# Properties predicted by machine learning (not calculations)

* Na7Re3PPb6O18 (P-1): ML-DFT (r2SCAN) (remark: without LO-TO splitting) highest-frequency Γ mode without LO–TO splitting 928 cm-1
* LiInCr4O8 (F-43m): ML-DFT (r2SCAN) (remark: without LO-TO splitting) highest-frequency Γ mode without LO–TO splitting 687 cm-1
* La2Sn2O7 (C2/m): ML-DFT (r2SCAN) (remark: without LO-TO splitting) highest-frequency Γ mode without LO–TO splitting 772 cm-1
* As2Te3 (R-3m): ML-r2SCAN+rVV10 (remark: without LO-TO splitting) highest-frequency Γ mode without LO–TO splitting 204 cm-1
* Cu2WTe4 (P-42m): ML-r2SCAN+rVV10 (remark: without LO-TO splitting) highest-frequency Γ mode without LO–TO splitting 247 cm-1
* BaMn2AsP (I4mm): ML-DFT (r2SCAN) (remark: without LO-TO splitting) highest-frequency Γ mode without LO–TO splitting 286 cm-1
* InAl7N8 (Cm): ML-r2SCANh (remark: without LO-TO splitting) highest-frequency Γ mode without LO–TO splitting 775 cm-1
* beta-Gd2B4O9: ML-DFT (r2SCAN) (remark: without LO-TO splitting) highest-frequency Γ mode without LO–TO splitting 1344 cm-1
* Sn2MnWO6 (P21/c): ML-r2SCAN+U (remark: without LO-TO splitting) highest-frequency Γ mode without LO–TO splitting 789 cm-1
* Ba3SbGaO3 (P63/mmc): ML-r2SCAN+rVV10 (remark: without LO-TO splitting) highest-frequency Γ mode without LO–TO splitting 638 cm-1
* Ba4MnPd3O12 (P21): ML-r2SCAN+U (remark: without LO-TO splitting) highest-frequency Γ mode without LO–TO splitting 658 cm-1
* Na17Al5O16 (Cm): ML-DFT (r2SCAN) (remark: without LO-TO splitting) highest-frequency Γ mode without LO–TO splitting 816 cm-1
* La2RhCuV2O2 (P-4m2): ML-DFT (r2SCAN) (remark: without LO-TO splitting) highest-frequency Γ mode without LO–TO splitting 421 cm-1
* Al2GeSe2S3 (P1): ML-r2SCAN+rVV10 (remark: without LO-TO splitting) highest-frequency Γ mode without LO–TO splitting 471 cm-1
* LiPO(MnO4) (Pnma): ML-r2SCAN+U (remark: without LO-TO splitting) highest-frequency Γ mode without LO–TO splitting 1156 cm-1
* YMn5Al7 (Imm2): ML-DFT (r2SCAN) (remark: without LO-TO splitting) highest-frequency Γ mode without LO–TO splitting 373 cm-1
* Sr23CuW7ReO48 (P1): ML-r2SCANh (remark: without LO-TO splitting) highest-frequency Γ mode without LO–TO splitting 867 cm-1
* Zn8Cd2Hg9Te19 (P-4m2): ML-HSEsol (remark: without LO-TO splitting) highest-frequency Γ mode without LO–TO splitting 192 cm-1
* Cs2Tl2Ag6BrF20 (P21/m): ML-DFT (r2SCAN) (remark: without LO-TO splitting) highest-frequency Γ mode without LO–TO splitting 499 cm-1
* Ag2VS4 (P-42m): ML-r2SCAN+rVV10 (remark: without LO-TO splitting) highest-frequency Γ mode without LO–TO splitting 463 cm-1
* Zn3TeSe2 (Cc): ML-HSEsol (remark: without LO-TO splitting) highest-frequency Γ mode without LO–TO splitting 222 cm-1
* CsRb2I3 (P1): ML-r2SCAN+rVV10 (remark: without LO-TO splitting) highest-frequency Γ mode without LO–TO splitting 112 cm-1
* CoIr3 (Pm-3m): ML-DFT (r2SCAN) (remark: without LO-TO splitting) highest-frequency Γ mode without LO–TO splitting 204 cm-1
* ThNH (F-43m): ML-DFT (r2SCAN) (remark: without LO-TO splitting) highest-frequency Γ mode without LO–TO splitting 921 cm-1
* Nd5AgSe8 (I-4): ML-r2SCAN+rVV10 (remark: without LO-TO splitting) highest-frequency Γ mode without LO–TO splitting 185 cm-1
* Sr2(C3O3S3)(OCS) (P-1): ML-DFT (r2SCAN) (remark: without LO-TO splitting) highest-frequency Γ mode without LO–TO splitting 1917 cm-1
* K6HgSe4 (P63mc): ML-r2SCAN+rVV10 (remark: without LO-TO splitting) highest-frequency Γ mode without LO–TO splitting 171 cm-1
* Hf3MnSn4O12 (Pm): ML-r2SCANh (remark: without LO-TO splitting) highest-frequency Γ mode without LO–TO splitting 741 cm-1
* MnFe2C12N18 (P42/mnm): ML-DFT (r2SCAN) (remark: without LO-TO splitting) highest-frequency Γ mode without LO–TO splitting 2421 cm-1
* HoNi4Mn (F-43m): ML-DFT (r2SCAN) (remark: without LO-TO splitting) highest-frequency Γ mode without LO–TO splitting 317 cm-1
* BaLaO(BO3) (Pnma): ML-DFT (r2SCAN) (remark: without LO-TO splitting) highest-frequency Γ mode without LO–TO splitting 1291 cm-1
* RbNiGeO5 (P21/c): ML-r2SCAN+U (remark: without LO-TO splitting) highest-frequency Γ mode without LO–TO splitting 907 cm-1